Estimates, from a fitted model

ML-estimated lattice constant a [Å]:
Cs6SBr4 (P4/mnc) = 10.2
Ni5CdYb (P63/mmc) = 5.41
Al2.328Ge0.684Ni1.7892Co0.1988 (P-3m1) = 4.94
Ce3MoCl3O6 (P6_3/m) = 9.4
Nb0.06Hf0.94Fe4Al8 (I4/mmm) = 8.2
Bi6Al2SrO8 (Fm-3m) = 7.3
Ag0.92Li0.08ReO4 (I4_1/a) = 5.47
La5AsPd2 (I4/mcm) = 9.6